Approximate values from a learned model for possibly hypothetical materials (not first-principles results).

We ran an ML model of a learned potential on amorphous Si82Cr18 oxide and found that its density is 2.38 g/cm³.

We ran an ML model of a learned potential on amorphous Sc53As47 oxynitride with 39% N and found that its density is 4.17 g/cm³.

When glassy silicon-arsenic-selenium (27 at.% Si, 9 at.% As and 64 at.% Se) is calculated with an ML model of a learned potential, the density is 3.22 g/cm³.

We ran an ML model of a learned potential on glassy gallium-antimony-tellurium-selenium (9 at.% Ga, 19 at.% Sb, 58 at.% Te and 14 at.% Se) and found that its density is 5.68 g/cm³.

We ran an ML model of a learned potential on amorphous As16Sb23Si14S47 and found that its density is 3.35 g/cm³.

We ran an ML model of a learned potential on glassy Si25.2Sc6.4Al6O49.3N13.1 and found that its density is 2.72 g/cm³.

When glassy arsenic-tellurium (69 at.% As and 31 at.% Te) is calculated with an ML model of a learned potential, the density is 5.10 g/cm³.

We ran an ML model of a learned potential on glassy Al25.7Si13.9Ti1.2O40.3N19 and found that its density is 2.87 g/cm³.